These calculated values have been blurred a little, so none is exact.

The short answer is that the approximate HSE binding energy of the complex (neutral defects, energy released on pairing) for a defect pair of As on a lattice site and an interstitial O atom in c-elemental silicon is about -0.03 eV.
Applied to interstitial In in the amorphous film of an a-Ti$_{0.50}$Ge$_{0.50}$/Ge contact (site 1, coordinated by 7 Ge, sample 4), approximate r2SCAN (VASP, relaxed) gives the electron Schottky barrier shift Δφ$_{Bn}$ as -0.1 eV.
Here the diffusion activation energy Q for Nb migration by the vacancy mechanism in Co (P63/mmc, hcp, on Co's site, paired with a vacancy of Co) is given by approximate r²SCAN as 2.2 eV.
For a solid solution of silicon in platinum at a temperature of 450 K, the E$_{seg}$,min at the approximate r²SCAN level of theory is -1.39 eV.
Turning to the Sn–vacancy pair moving on the La sublattice in hexagonal lanthanum(III) oxide (charge state -2), the approximate r²SCAN highest transition state energy for dopant hopping amounts to 1.6 eV.
Our approximate r2SCAN+rVV10 with HSE06 band edges estimate of the conduction-band edge of WTeS above that of MoSTe for 1L-WTeS/1L-MoSTe is -1.93 eV.
Next is C for Si in the film (site 12, with 8 Ti and 1 Si as neighbours) at a contact of amorphous Ti0.50Si0.50 on Si, sample 18, where approximate r2SCAN (Ansatz, unrelaxed) puts the segregation energy E$_{seg}$ from the bulk at about -0.22 eV.
